Ag3TaS4 in P-43m, No. 215, Ta antisite on the Ag site (TaAg) by ML-DD-RSH-CAM (remark: further charges may be stable) -> (−/0) thermodynamic transition level above the valence band edge 3.1 eV